Within ML-r²SCAN+U, Fe8Mn3ZnO16 [No. 160] is found to have a bulk modulus K of 175 GPa.